Approximate values from a learned model for real and hypothetical materials.

Q: What does an ML model of a dielectric-dependent hybrid+SOC give for the NaTa0.25Sb0.75O3/PbSn0.5Ti0.5O3 interface, pseudomorphic on Sr0.5Pb0.5Zr0.25Ge0.75O3(001) (remark: this method failed a lab check)?
A: The band offset VBM(NaTa0.25Sb0.75O3) − VBM(PbSn0.5Ti0.5O3) is -1.6 eV.

Q: What does ML-HSE06 hybrid DFT give for rhombohedral MgIn4P4Te (space group R3m)?
A: The predicted electronic band gap is 1.2 eV.